compound & theory & interface energy [J/m²] \\
\hline
In on 6H-SiC(0001) & ML-r2SCAN & 1.6 \\
film of ZrNi$_{3}$ on AlGaAs$_{2}$ (110) & ML-r2SCAN & 0.8 \\